Properties predicted by machine learning for possibly hypothetical materials.

* In$_{0.125}$Ga$_{0.875}$As$_{0.1875}$Sb$_{0.8125}$/In$_{0.6875}$Al$_{0.3125}$As$_{0.6875}$P$_{0.3125}$ heterostructure on a (001) GaSb substrate: ML-HSE06 + spin-orbit coupling (remark: this method failed a lab check) hole barrier from the first layer into the second 0.63 eV